> what's the room-temperature ML-estimated enthalpy of formation from the elements of ScFeCO?
-1.58 eV/atom
As for Lu4SbCo, its ML-estimated Debye temperature θ_D is 193 K.
Datasheet — RbSc2 intermetallic
ML-estimated Debye temperature ........ 227 kelvin
Working with BN0.98Sb0.02? Remember its ML-estimated highest phonon frequency is 1189 cm^-1.
Answer: the room-temperature ML-estimated Young's modulus of SiC1.017B0.0135Ni0.0015 is 425 GPa.
The ML-estimated total thermal conductivity of PrSiNi3 is 11.7 W/m·K (room temperature).
Pm-3m DyGa6 datasheet
ML-estimated work function Φ (typ.): 4.1 eV
Hf3Zr2C3N2 has an ML-estimated Youngs modulus of 380 GPa.